Surrogate-model predictions

Within surrogate r2SCAN+rVV10, B2 HoMg(100)/fcc Ag(111) is found to have a work of separation of 2.2 J/m².

orthorhombic Hf$_{3}$AlN(010)/tetragonal Cs$_{2}$HgO$_{2}$(001) was studied in surrogate r2SCAN+rVV10 (remark: this method failed a lab check: work of separation), where its work of separation equals 0.8 J/m².

Within surrogate r2SCAN+rVV10, cubic V$_{3}$Si(100)/fcc Cu(100) is found to have a work of separation of 3.5 J/m².

Within surrogate r2SCAN+rVV10, CuPd(110) deposited on SrMoO$_{4}$(112) (remark: this method failed a lab check: a work of adhesion's change between two substrates) is found to have a work of separation of 0.8 J/m².

Within surrogate r2SCAN+rVV10, hexagonal Tm(10-10)/β-Mo$_{2}$N(100) is found to have a work of separation of 3.4 J/m².

cubic Ir(110)/orthorhombic RuB$_{2}$(100) was studied in surrogate r2SCAN+rVV10, where its work of separation equals 4.6 J/m².

Within surrogate r2SCAN+rVV10, P63/mmc Ti3SiC2(0001) on Pbca ZnAs(001) (remark: this method failed a lab check: work of separation) is found to have a work of separation of 3 J/m².

Within surrogate r2SCAN+rVV10, tetragonal Zr$_{2}$Ni(101)/MoSi2-type TaNi$_{2}$(001) is found to have a work of separation of 4.4 J/m².

Ta(110) deposited on LaInO$_{3}$(100) was studied in surrogate r2SCAN+rVV10 (remark: this method failed a lab check: a work of adhesion's change between two substrates), where its work of separation equals 3.2 J/m².

orthorhombic ScGe(010)/tetragonal Ti$_{5}$Te$_{4}$(110) was studied in surrogate r2SCAN+rVV10, where its work of separation equals 1.2 J/m².

monoclinic Co$_{2}$Al$_{9}$(001)/orthorhombic CaBr$_{2}$(010) was studied in surrogate r2SCAN+rVV10 (remark: this method failed a lab check: work of separation), where its work of separation equals 0.4 J/m².

monoclinic NbSb$_{2}$(10-1)/hexagonal Mg(0001) was studied in surrogate r2SCAN+rVV10, where its work of separation equals 1.1 J/m².

cubic ZrB$_{12}$(111)/cubic Cu$_{3}$Au(100) was studied in surrogate r2SCAN+rVV10, where its work of separation equals 4.1 J/m².

chalcopyrite CuInTe$_{2}$(001)/zinc-blende AlSb(100) was studied in surrogate r2SCAN+rVV10, where its work of separation equals 1.9 J/m².

Within surrogate r2SCAN+rVV10, I4/mmm WSi2(001) on Pmn21 Cu3PSe4(010) (remark: this method failed a lab check: work of separation) is found to have a work of separation of 1.4 J/m².

Within surrogate r2SCAN+rVV10, cubic LaS(100)/orthorhombic SrNbO$_{3}$(101) is found to have a work of separation of 2.2 J/m².

hexagonal Tm(0001)/NaTl-type LiGa(110) was studied in surrogate r2SCAN+rVV10, where its work of separation equals 2.2 J/m².

hexagonal AuSn(10-11)/hexagonal Y$_{5}$Ge$_{3}$(10-10) was studied in surrogate r2SCAN+rVV10, where its work of separation equals 2.7 J/m².

I41/amd YSi2(101) on Pnma SrCaSi(101) was studied in surrogate r2SCAN+rVV10 (remark: this method failed a lab check: work of separation), where its work of separation equals 1.4 J/m².

α-Ga(111)/tetragonal Na$_{3}$PaF$_{8}$(110) was studied in surrogate r2SCAN+rVV10 (remark: this method failed a lab check: work of separation), where its work of separation equals 0.4 J/m².

emplectite BiCuS$_{2}$(001)/trigonal MgBr$_{2}$(0001) was studied in surrogate r2SCAN+rVV10, where its work of separation equals 0.2 J/m².

Within surrogate r2SCAN+rVV10, tetragonal Ta$_{2}$Ni(101)/body-centered tetragonal In(110) is found to have a work of separation of 3.3 J/m².

Within surrogate r2SCAN+rVV10, antifluorite K$_{2}$Te(110)/cubic CsF(110) is found to have a work of separation of 0.5 J/m².

Within surrogate r2SCAN+rVV10, Pb(111) deposited on tetragonal zirconia-type HfO$_{2}$(001) (remark: this method failed a lab check: a work of adhesion's change between two substrates) is found to have a work of separation of 0.4 J/m².

fcc Ni(110)/fcc Pt(100) was studied in surrogate r2SCAN+rVV10, where its work of separation equals 4.4 J/m².

Within surrogate r2SCAN+rVV10, CuAu(101) deposited on α-cristobalite-type SiO$_{2}$(101) (remark: this method failed a lab check: a work of adhesion's change between two substrates) is found to have a work of separation of 0.4 J/m².

Within surrogate r2SCAN+rVV10, tetragonal YB$_{4}$(001)/bcc W(100) is found to have a work of separation of 6 J/m².

Within surrogate r2SCAN+rVV10, monoclinic BiVO$_{4}$(010)/rhombohedral BaTiF$_{6}$(10-10) is found to have a work of separation of 0.4 J/m².

Within surrogate r2SCAN+rVV10, C15 NdPt$_{2}$(100)/hexagonal WS$_{2}$(0001) (remark: this method failed a lab check: work of separation) is found to have a work of separation of 1 J/m².

Within surrogate r2SCAN+rVV10, cubic LaMg$_{2}$(111)/trigonal Ti$_{6}$O(0001) is found to have a work of separation of 2.8 J/m².

Within surrogate r2SCAN+rVV10, cubic Ti$_{2}$C(111)/γ′-Cu$_{3}$Al(100) is found to have a work of separation of 4.2 J/m².

Within surrogate r2SCAN+rVV10, hexagonal Ti$_{2}$AlC(0001)/rhombohedral RbSmS$_{2}$(0001) (remark: this method failed a lab check: work of separation) is found to have a work of separation of 0.4 J/m².